Estimates for ideal, clean interfaces

{"formula": "Mo2N(100) grown on LaAsTe(001)", "xc": "surrogate r2SCAN+rVV10", "remark": "this method failed a lab check: work of separation", "work of separation [J/m²]": 1.8}
{"formula": "ZrGeTe4(010) grown on Cu3NbS4(110)", "xc": "surrogate r2SCAN+rVV10", "work of separation [J/m²]": 0.4}
{"formula": "CuS2(100) grown on MnAl(001)", "xc": "surrogate r2SCAN+rVV10", "work of separation [J/m²]": 3.4}
{"formula": "P6322 Ni3N(10-11) on P42/mnm MgF2(100)", "xc": "surrogate r2SCAN+rVV10", "remark": "this method failed a lab check: work of separation", "work of separation [J/m²]": 0.8}
{"formula": "V8N(100) grown on TaGe2(0001)", "xc": "surrogate r2SCAN+rVV10", "work of separation [J/m²]": 4.6}
{"formula": "P4/mmm BaNb7O9(001) on Ccce AuSn4(010)", "xc": "surrogate r2SCAN+rVV10", "work of separation [J/m²]": 0.8}
{"formula": "Ag2F(10-10) grown on YB4(100)", "xc": "surrogate r2SCAN+rVV10", "work of separation [J/m²]": 2.4}
{"formula": "tetragonal BaTiO3(100) grown on Li2Se(110)", "xc": "surrogate r2SCAN+rVV10", "work of separation [J/m²]": 1}
{"formula": "Th(111) grown on Nb6C5(110)", "xc": "surrogate r2SCAN+rVV10", "work of separation [J/m²]": 3.3}
{"formula": "NbAu2(10-10) grown on GaSb(110)", "xc": "surrogate r2SCAN+rVV10", "remark": "this method failed a lab check: work of separation", "work of separation [J/m²]": 2.3}
{"formula": "Sn(110) grown on ZrSe3(001)", "xc": "surrogate r2SCAN+rVV10", "remark": "this method failed a lab check: work of separation", "work of separation [J/m²]": 0.5}
{"formula": "IrSi(010) grown on NdGa2(10-11)", "xc": "surrogate r2SCAN+rVV10", "work of separation [J/m²]": 2.9}
{"formula": "Ni3Sn4(100) grown on NiB(010)", "xc": "surrogate r2SCAN+rVV10", "work of separation [J/m²]": 2.8}
{"formula": "Li(110) grown on Nd2O2S(0001)", "xc": "surrogate r2SCAN+rVV10", "remark": "this method failed a lab check: work of separation", "work of separation [J/m²]": 1}
{"formula": "TiTc(110) grown on Sc3InN(110)", "xc": "surrogate r2SCAN+rVV10", "work of separation [J/m²]": 2.5}
{"formula": "Hf(0001) on top of FeSi-type RhSi(001)", "xc": "surrogate r2SCAN+rVV10", "remark": "this method has passed no lab check, and failed one on pairs that react", "work of separation [J/m²]": 4}
{"formula": "NaCl(100) grown on rhombohedral LaAlO3(01-12)", "xc": "surrogate r2SCAN+rVV10", "work of separation [J/m²]": 0.6}
{"formula": "LaRu2(111) grown on Ti8C5(0001)", "xc": "surrogate r2SCAN+rVV10", "work of separation [J/m²]": 3.3}
{"formula": "CuAu3(110) grown on CdTe(110)", "xc": "surrogate r2SCAN+rVV10", "remark": "this method failed a lab check: work of separation", "work of separation [J/m²]": 1.1}
{"formula": "Mo3Si(111) grown on Tl2PtCl6(111)", "xc": "surrogate r2SCAN+rVV10", "remark": "this method failed a lab check: work of separation", "work of separation [J/m²]": 2.1}
{"formula": "TbAs(100) grown on TiN(100)", "xc": "surrogate r2SCAN+rVV10", "work of separation [J/m²]": 1.2}
{"formula": "LiPd(10-11) grown on PdCoO2(0001)", "xc": "surrogate r2SCAN+rVV10", "work of separation [J/m²]": 3.6}
{"formula": "TmTl(110) grown on RbLaS2(10-14)", "xc": "surrogate r2SCAN+rVV10", "remark": "this method failed a lab check: work of separation", "work of separation [J/m²]": 0.8}
{"formula": "RuAl(110) grown on ZrW2(110)", "xc": "surrogate r2SCAN+rVV10", "work of separation [J/m²]": 4.9}